Throughout this document, values are a machine-learned model's estimates of what the named functional would produce, not calculations or measurements. Some random noise has been added.

At the ML-estimated HSE06 level, the pair binding energy (neutral pair from neutral constituents, positive if bound) for yttrium at the indium position next to a ruthenium interstitial in InP is 0.5 eV.
The ML-estimated r2SCAN result for the interfacial dopant segregation energy of Sb at a site normally held by Si in the interfacial region of BaSi<sub>6</sub>/Si (001) (remark: an idealized interface) is about -1.7 eV.
If ML-estimated HSE06 is used for the Ta–Li complex (Ta_Ge–Li_Si) in zincblende Si₀.₅Ge₀.₅ (F-43m, ordered alloy), the resulting E_bind for neutral defects (positive = bound) is 3.0 eV.
As for substitutional Be on the Ge site at the boundary between Ge (110) and a film of Ag (fcc) (remark: an idealized interface), the interface segregation energy (lowest-energy interface site minus semiconductor bulk site) with ML-estimated r2SCAN comes out at -0.4 eV.
This section concerns the interface between In (101) and ZrSi<sub>2</sub> (001) (C49 structure) containing B at 5.5 atoms per nm² (remark: this method has passed no lab check, and failed one on pairs that react), whose relaxed work of separation (cost per unit area of detaching the film, with the impurity on the more favourable face) in ML-estimated r2SCAN+rVV10 is 1.3 J m-2.
We report the ML-estimated HSE06 attachment energy (one extra neutral interstitial joining a neutral cluster, positive if bound) for Pd at an interstitial site held at a cluster of three Ga substituted next to a vacancy in diamond-cubic Ge (Fd-3m, #227) as 3.1 eV.
For the N_i–Na_i center in diamond-cubic germanium, the E_bind for neutral defects (isolated defects minus complex) at the ML-estimated HSE06 level of theory is 1.4 eV.
Going by ML-estimated r2SCAN, the relaxed work of adhesion for Bi (0001) on NiSi (210) (MnP structure) with 1.25 ML of O trapped beneath the film (remark: not checked against measurements) should be about 0.31 J m-2.
For the vacancy-centred SeBe2V cluster in silicon, ML-estimated HSE06 gives the total neutral-cluster binding energy as 5.73 eV.
For the In-on-Ge substitution at the interface of a-Lu<sub>0.8</sub>Nb<sub>0.2</sub>O<sub>1.7</sub> on Ge (001) (remark: an idealized interface; a learned potential made the glass), the ML-estimated r2SCAN energy of segregation (dopant at the optimal interface site minus dopant in the semiconductor) is about -0.6 eV.
Result for interstitial Zn at the interface between Ti<sub>3</sub>Au and Si (001) (remark: an idealized interface), ML-estimated r2SCAN level, interface segregation energy: about -2.35 eV.
Density functional theory with ML-estimated HSE06 puts the total cluster binding energy for the Be3AlV cluster in germanium (Ge) (remark: all defects neutral) at 2.0 eV.
According to ML-estimated r2SCAN+rVV10, the relaxed separation energy per unit area for Sb (0001) bonded to TiSi (210) (FeB structure) with 1.78 ML of H in between (remark: this method has passed no lab check, and failed one on pairs that react) equals 0.7 J m-2.
Modelling the Niᵢ-Al_Ge associate in diamond-cubic Ge (Fd-3m) with ML-estimated HSE06, one finds that the association energy (positive if bound) for neutral pair from neutral constituents is about 1.0 eV.
Checked the ML-estimated r2SCAN bulk-to-interface transfer energy (dopant energy at the best interface site minus that in the semiconductor) for As on a host lattice site located at the SiGe (001)/ZrGe<sub>2</sub> boundary (remark: an idealized interface) and got about -0.77 eV.
If you need the binding energy Eb (neutral defects, isolated defects minus complex) for the complex formed by a silicon vacancy and a platinum dopant on a silicon site in sinoite (N2OSi2), ML-estimated HSE06 gives 4.70 eV.
Q: What is the ML-estimated r2SCAN relaxed adhesion energy (work per area to split the interface, minimized over which surface keeps the impurity) for Ni (111) on Y<sub>2</sub>O<sub>3</sub> (110) (bixbyite structure) with S at a coverage of 0.38 ML between them (remark: not checked against measurements)? A: 0.7 J m-2.
Result for interstitial F next to interstitial Ti in diamond cubic Si (Fd-3m), ML-estimated HSE06 level, binding energy (positive if they attract) (between neutral defects): 1.3 eV.
